Estimates, from a fitted model

# ML-estimated Debye temperature θ_D [K]
TmSi₃Rh (#107) is 365
Yb2InAu is 169
CuSnCo₂ is 351
InSc4S8 is 352
Sc₃La₇ is 171
CaNi₄Sb₁₀Sn₂ is 256
Pr₀.₅Ce₀.₅ is 139
CdRh₂P₂ is 306
BeSnAs2 is 347
CaMn2 (Cmcm) is 326
La11Mn9Pd4 is 172
HfV6Ge6 is 506
BaV₂As₂ (#139) is 291
Ag₀.₀₆Ni₀.₉₄ is 432
CaHoFe₂O₅ is 447
La₂Rh₃Si₅ is 376
SnS₀.₅₃Se₁.₄₇ is 191
Pt₀.₆Pd₂.₃₅₆Au₀.₀₉₂Sn₀.₉₅₂ is 279
Tl0.276Rb0.024TaS2 is 215
Y₂MnVO₆ is 480
LaGa9Ag3 is 285
Co₄P is 396
GdP11.04Au0.96 (Fm-3m) is 345
WGaCo2 is 349
Ge₂Hf₈O₂₉Sm₆ is 452
Mo₂ClO₆ is 285
TiGa₂ is 434
Mn₃Al₃Zn₆Sn₃Mo is 321
Bi₂CuPd is 173
Ta₁₂Mo₃Ni₃N₂ is 300
TaAlGe₂ is 335
Sn₄Pd₂O is 196